Learned estimates of DFT results for possibly hypothetical materials.

[ML-LDA] hexagonal Ta4AlGeC2 (No. 187): compression modulus = 226 GPa
[ML-HSE06] triclinic Ba9Nd12Sc4Te3Se4 (No. 1) (remark: 4f levels left out): estimated band gap E_g = 0.00 eV